Al2ZrO4F2 (space group Pnma), O on F's site | ML-HSE06 (remark: further charges may be stable) | transition level above valence band (+1/0): 0.3 eV
hexagonal Ni3Cs2S4 (space group P6_3/mmc), point defect F_S | ML-HSE06 (remark: further charges may be stable) | transition level above valence band (+1/0): 0.7 eV
orthorhombic Mo3Al2O12, point defect C_O | ML-HSE06 (remark: further charges may be stable) | transition level above valence band (+1/0): 3.4 eV
triclinic WCu2O4 (space group P-1), point defect Mn_Cu | ML-r²SCAN with HSE06 band edges (remark: further charges may be stable) | transition level above valence band (+1/0): 1.8 eV
orthorhombic ZnCaOSe (space group Cmc2_1), point defect V_O | ML-r²SCAN with HSE06 band edges (remark: further charges may be stable) | transition level above valence band (+1/0): 1.6 eV
hexagonal GaSr3N3 (space group P6_3/m), point defect Zr_Sr | ML-HSE06 (remark: further charges may be stable) | transition level above valence band (+1/0): 1.5 eV
FePS (space group P21/c), F on S's site | ML-r²SCAN with HSE06 band edges (remark: further charges may be stable) | transition level above valence band (+1/0): 0.5 eV
SrCa2Te3 (space group P-3m1), interstitial Te | ML-HSE06 (remark: further charges may be stable) | transition level above valence band (+1/0): 0.2 eV